Machine-learning estimates, not calculations

Ti (0001) coating on CaTiO3 (001) (orthorhombic perovskite type) by ML-estimated r2SCAN+rVV10 (remark: this method failed a lab check: a work of adhesion's change between two substrates) -> interface separation energy 2.83 J/m2
hexagonal WN (10-12) on hexagonal SrAg5 (10-10) by ML-estimated r2SCAN+rVV10 -> work of separation per unit area 2.73 J/m2
cubic ScAs (100) on bcc Li (100) by ML-estimated r2SCAN+rVV10 -> work of separation per unit area 1.12 J/m2
Zr (0001) coating on Ti-terminated Ti3AlC2 (0001) (312 MAX type) by ML-estimated r2SCAN+rVV10 (remark: this method has passed no lab check, and failed one on pairs that react) -> interface separation energy 3.92 J/m2
fcc Cu (111) on tetragonal FeNi (001) by ML-estimated r2SCAN+rVV10 -> work of separation per unit area 3.39 J/m2
Fd-3m LiGa(110) on F-43m TbNiSb(100) by ML-estimated r2SCAN+rVV10 (remark: this method failed a lab check: work of separation) -> work of separation per unit area 1.65 J/m2
tetragonal TiSb2 (110) on trigonal Ta2C (01-11) by ML-estimated r2SCAN+rVV10 -> work of separation per unit area 2.44 J/m2
Pm-3m NbIr3(111) on Cmcm YGe3(010) by ML-estimated r2SCAN+rVV10 -> work of separation per unit area 3.99 J/m2
cubic NaBr (100) on cubic Rb2Se (110) by ML-estimated r2SCAN+rVV10 -> work of separation per unit area 0.28 J/m2
P63mc MoN(11-20) on I4/mcm Ta5Si3(101) by ML-estimated r2SCAN+rVV10 -> work of separation per unit area 4.71 J/m2
fcc Au (111) on CaCu5-type YCo5 (10-10) by ML-estimated r2SCAN+rVV10 -> work of separation per unit area 2.95 J/m2
cubic SrO (100) on cubic ZnGa2O4 (100) by ML-estimated r2SCAN+rVV10 -> work of separation per unit area 1.18 J/m2
η′-Cu6Sn5 (110) on fcc Al (100) by ML-estimated r2SCAN+rVV10 -> work of separation per unit area 2.02 J/m2
P-3m1 PtSe2(0001) on P63/mmc Co(0001) by ML-estimated r2SCAN+rVV10 -> work of separation per unit area 1.65 J/m2
orthorhombic NbB (010) on hexagonal HfB2 (10-11) by ML-estimated r2SCAN+rVV10 -> work of separation per unit area 4.22 J/m2
cubic SrTl (100) on bcc Cr (110) by ML-estimated r2SCAN+rVV10 -> work of separation per unit area 2.32 J/m2
spinel MgIn2S4 (100) on tetragonal Ba3SiO5 (110) by ML-estimated r2SCAN+rVV10 -> work of separation per unit area 1.14 J/m2
P4/mmm TiAl(101) on Fd-3m Mg2GeO4(111) by ML-estimated r2SCAN+rVV10 (remark: this method failed a lab check: work of separation) -> work of separation per unit area 3.2 J/m2
tetragonal TiAl (101) on α2-Ti3Al (0001) by ML-estimated r2SCAN+rVV10 -> work of separation per unit area 4.32 J/m2
trigonal SrSb2O6 (11-20) on orthorhombic TcP3 (100) by ML-estimated r2SCAN+rVV10 -> work of separation per unit area 1.91 J/m2
P63/mmc Mg(10-11) on Fm-3m LaP(100) by ML-estimated r2SCAN+rVV10 (remark: this method failed a lab check: work of separation) -> work of separation per unit area 0.99 J/m2
cubic ScB12 (100) on kesterite Cu2ZnSnS4 (001) by ML-estimated r2SCAN+rVV10 (remark: this method failed a lab check: work of separation) -> work of separation per unit area 1.82 J/m2
β-Ta2N (10-10) on tetragonal PdHg (110) by ML-estimated r2SCAN+rVV10 -> work of separation per unit area 2.72 J/m2
I41/amd Mo2N(101) on P-4m2 InGaSb2(001) [zincblende (100)] by ML-estimated r2SCAN+rVV10 (remark: this method failed a lab check: work of separation) -> work of separation per unit area 3.06 J/m2
I-4 Ni3P(110) on Pm-3m PrMg(110) by ML-estimated r2SCAN+rVV10 -> work of separation per unit area 2.74 J/m2
orthorhombic Cu2GeTe3 (101) on tetragonal YB4 (100) by ML-estimated r2SCAN+rVV10 -> work of separation per unit area 2.11 J/m2
fcc Au (100) on tetragonal CuAu (110) by ML-estimated r2SCAN+rVV10 -> work of separation per unit area 2.68 J/m2
orthorhombic Pd3Te2 (010) on α-NdB3O6 (10-1) by ML-estimated r2SCAN+rVV10 (remark: this method failed a lab check: work of separation) -> work of separation per unit area 0.56 J/m2
Pm-3n Nb3Ge(110) on P63/mmc V2AlC(0001) by ML-estimated r2SCAN+rVV10 -> work of separation per unit area 4.44 J/m2
tetragonal MoO2 (001) on hexagonal Mg (10-11) by ML-estimated r2SCAN+rVV10 -> work of separation per unit area 2.25 J/m2
tetragonal CrO2 (100) on orthorhombic GdAlO3 (001) by ML-estimated r2SCAN+rVV10 (remark: this method failed a lab check: work of separation) -> work of separation per unit area 2.52 J/m2
Pm-3m MgPd(111) on C2/m CuAl(001) by ML-estimated r2SCAN+rVV10 -> work of separation per unit area 3.11 J/m2